# ML estimates for real and hypothetical materials

formula & symmetry & system & theory & median v$_{g}$ of heat-carrying phonons [km/s] \\
\hline
Sm2(TeO3)3 & I4/mmm & at 300 K & ML-r2SCAN & 2.19 \\